{"compound": "amorphous Si-Al-Mg-O (cation ratio Si:Al:Mg = 57:33:10)", "method": "ML-r2SCAN", "remark": "a learned potential made the glass", "energy of formation [eV per atom]": -2.97}
{"compound": "InP/Zn0.25Cd0.75Se0.875Te0.125 on ZnTe(001)", "method": "ML-HSE06+SOC", "remark": "this method failed a lab check", "E_c(Zn0.25Cd0.75Se0.875Te0.125) - E_c(InP) [eV]": -0.03}
{"compound": "BaSiN2(010)/Rb2PtC2(10-10)", "method": "ML-r2SCAN+rVV10", "remark": "this method failed a lab check", "ideal work of separation (W_sep) [J/m²]": 0.66}
{"compound": "tetragonal AlNbTiW(110)", "space_group": "P4mm, #99", "method": "ML-r2SCAN", "E_surf [J/m²]": 2.35}
{"compound": "hexagonal AuGePr", "space_group": "P6_3mc, #186", "method": "ML-r2SCAN", "average linear thermal expansivity at room temperature [ppm/°C]": 12.2}
{"compound": "orthorhombic AgNi8", "space_group": "Pbcm, #57", "method": "ML-r2SCAN", "formation energy per atom [eV per atom]": 0.13}
{"compound": "monoclinic Au2Ca2Mg9Nb6Zn2", "space_group": "C2/m, #12", "method": "ML-r2SCAN", "plasma frequency ω_p [eV]": 2.82}
{"compound": "amorphous Sb53Ge7Se18Al22", "method": "ML-r2SCAN+rVV10", "remark": "a learned potential made the glass", "elastic modulus (E) [GPa]": 41.5}
{"compound": "SrCr2O7", "space_group": "P1", "method": "ML-r2SCAN", "hole effective mass m_h* [mₑ]": 17.5}
{"compound": "monoclinic CsGaO2(010)", "space_group": "C2/c, #15", "method": "ML-r2SCAN", "E_surf [J/m²]": 0.24}
{"compound": "amorphous SiO2/HfO2 interface modified by an oxide layer of 75 at.% Ag and 25 at.% Nb on a cation basis", "method": "ML-r2SCAN", "remark": "a learned potential made the glass; this method failed a lab check; the HfO2 is largely crystalline", "threshold voltage shift ΔV_th [V]": -0.860}
{"compound": "tetragonal ordered Ba0.5Ca0.5ZrO3", "space_group": "I4mm, #107", "method": "ML-r2SCAN", "hole effective mass m_h* [mₑ]": 2.08}
{"compound": "In0.125Ga0.875As0.0625Sb0.9375/InGaSb (6.25% In) interface grown on In0.0625Al0.9375Sb(001)", "method": "ML-HSE06+SOC", "remark": "this method failed a lab check", "E_v(In0.125Ga0.875As0.0625Sb0.9375) - E_v(In0.0625Ga0.9375Sb) [eV]": -0.01}
{"compound": "bilayer GeTe2S6", "method": "ML-r2SCAN+rVV10", "remark": "this method failed a lab check", "work of adhesion (W_ad) [J/m²]": 0.275}
{"compound": "cubic Au3Ir2Sn4", "space_group": "Fm-3m, #225", "method": "ML-r2SCAN+rVV10", "G [GPa]": 29.7}
{"compound": "Cd3Be2O5", "space_group": "Pm", "system": "at 300 K", "method": "ML-r2SCAN", "lattice thermal conductivity κ_pure of isotopically pure material [W/(m·K)]": 4.5}
{"compound": "orthorhombic Mg3N4W", "space_group": "Pmn2_1, #31", "system": "point defect O_N", "method": "ML-r2SCAN with HSE06 band edges", "remark": "further charges may be stable", "(0/+) CTL above the VBM [eV]": 3.74}
{"compound": "monoclinic barium magnesium pyrophosphate", "space_group": "P2_1/c, #14", "method": "ML-r2SCAN", "B_0 [GPa]": 61}
{"compound": "monoclinic Al2O7Ti2(101)", "space_group": "C2/c, #15", "method": "ML-r2SCAN", "IP [eV]": 7.62}
{"compound": "AlAsP (31.25% P)/GaAsP (50% P) interface grown on GaAs(110)", "method": "ML-HSE06+SOC", "remark": "this method failed a lab check", "E_v(AlAs0.6875P0.3125) - E_v(GaAs0.5P0.5) [eV]": -0.52}
{"compound": "F in Pt at 650 K", "method": "ML-r2SCAN", "Gibbs energy of GB segregation [eV]": -0.62}
{"compound": "C8H16F4O2Te", "space_group": "P-1", "method": "ML-r2SCAN+rVV10", "CBM effective mass [mₑ]": 6.9}
{"compound": "triclinic Ag2BaGeOTe3", "space_group": "P1, #1", "method": "ML-r2SCAN+rVV10", "CBM effective mass [mₑ]": 0.35}
{"compound": "amorphous Sn-W-O (cation ratio Sn:W = 70:30)", "method": "ML-r2SCAN with HSE06's shift", "remark": "a learned potential made the glass; this method failed a lab check", "predicted Tauc bandgap E_g [eV]": 3.48}